Estimated by a model fitted to DFT

R-3m AgScO2(11-20) on Cc Ga2S3(010); estimated r²SCAN+rVV10; ideal work of separation (W_sep) 1.03 J m-2
Dy(0001) (P63/mmc) on a LaTaO4(001) (P21/c) substrate; estimated r²SCAN+rVV10 (remark: this method failed a lab check: work of separation); ideal work of separation (W_sep) 1.64 J m-2
TaIr3(111) (Pm-3m) on an OsAs2(010) (Pnnm) substrate; estimated r²SCAN+rVV10 (remark: this method failed a lab check: work of separation); ideal work of separation (W_sep) 3.25 J m-2
CrB-type VB(111)–AgMg(110) interface; estimated r²SCAN+rVV10 (remark: this method has passed no lab check, and failed one on pairs that react); separation work 2.45 J m-2
Sb2Te(0001) (P-3m1) on a ZrO2(101) (P42/nmc) substrate; estimated r²SCAN+rVV10 (remark: this method failed a lab check: work of separation); ideal work of separation (W_sep) 0.35 J m-2
Ti3AlC(110) (Pm-3m) on an Au(111) (Fm-3m) substrate; estimated r²SCAN+rVV10; ideal work of separation (W_sep) 4.23 J m-2
Al(111) (Fm-3m) on a W(110) (Im-3m) substrate; estimated r²SCAN+rVV10; ideal work of separation (W_sep) 4.18 J m-2
Fm-3m KI(100) on Fd-3m Lu2Ti2O7(100); estimated r²SCAN+rVV10; ideal work of separation (W_sep) 0.64 J m-2
Cmcm CaAg(010) on P42/mnm SnO2(101); estimated r²SCAN+rVV10 (remark: this method failed a lab check: work of separation); ideal work of separation (W_sep) 2.93 J m-2
TaN(100) (Fm-3m) on a MgF2(110) (P42/mnm) substrate; estimated r²SCAN+rVV10 (remark: this method failed a lab check: work of separation); ideal work of separation (W_sep) 1.15 J m-2
Nb3Si2(100) (P4/mbm) on a LaSeF(0001) (P63/mmc) substrate; estimated r²SCAN+rVV10 (remark: this method failed a lab check: work of separation); ideal work of separation (W_sep) 1.35 J m-2
In(001) (I4/mmm) on a ZrSe2(0001) (P-3m1) substrate; estimated r²SCAN+rVV10 (remark: this method failed a lab check: work of separation); ideal work of separation (W_sep) 0.48 J m-2
SrAgP(10-14) (P63/mmc) on a SnSe(100) (Pnma) substrate; estimated r²SCAN+rVV10; ideal work of separation (W_sep) 0.73 J m-2
Pnma YScO3(110) on Fdd2 PtF4(100); estimated r²SCAN+rVV10; ideal work of separation (W_sep) 2.74 J m-2
ThRh3(110) (Pm-3m) on a V3B2(201) (P4/mbm) substrate; estimated r²SCAN+rVV10; ideal work of separation (W_sep) 5.35 J m-2
R-3m Sr2NBr(0001) on Fm-3m RbF(100); estimated r²SCAN+rVV10; ideal work of separation (W_sep) 0.15 J m-2